Rough figures, taken from calculations and perturbed at random.

Approximate r2SCAN+rVV10 with HSE06 band edges conduction band offset of the film with respect to the substrate for C2/m As2Te3(100) on P4mm BaTiO3(100): -0.30 eV.
For a system consisting of a cubic TiNiSn(110)/tetragonal AgInSe2(110) stack, the approximate r2SCAN+rVV10 with HSE06 band edges conduction band offset of the film with respect to the substrate is 0.07 eV.
As for a cubic ZnGa2O4(100)/cubic PbSe(100) stack, the conduction band offset of the film with respect to the substrate with approximate r2SCAN+rVV10 with HSE06 band edges comes out at about 0.7 eV.
Applied to F-43m BeS(110) on P-3m1 SnSe2(0001), approximate r2SCAN+rVV10 with HSE06 band edges gives the conduction band offset of the film with respect to the substrate as about 2.4 eV.
The conduction band offset of the film with respect to the substrate obtained with approximate r2SCAN+rVV10 with HSE06 band edges for Fm-3m PbSe(110) on F-43m NbFeSb(110) is -1.3 eV.
The approximate r2SCAN+rVV10 with HSE06 band edges data give the conduction band offset of the film with respect to the substrate for a cubic GaP(110)/orthorhombic ThSe2(100) stack as about 0.07 eV.
For the conduction band offset of the film with respect to the substrate for a rhombohedral Sr3P2O8(0001)/olivine-type BeAl2O4(100) stack, the approximate r2SCAN+rVV10 with HSE06 band edges value is -1.2 eV.
